A fitted model's guesses for known or invented materials:

Ta6SnO12 (R-3) / ML-r2SCAN+U / free-carrier plasma frequency 1.09 eV
Y5Ni5Bi2Sb (P-4) / ML-r²SCAN / free-carrier plasma frequency 1.80 eV
ZnAg12Mg3 (P4/mmm) / ML-r²SCAN / free-carrier plasma frequency 7.89 eV
AlZn2MgY4 (Fmm2) / ML-r²SCAN / free-carrier plasma frequency 2.86 eV